Estimates, from a fitted model

compound | ML-estimated lattice constant c [Å]
Tb3Ni11B4 (P6/mmm): 8.2
tetragonal LaAu$_{2}$O$_{2}$ (No. 139): 11.0
HfAu0.6Al1.4 (P63/mmc): 8.2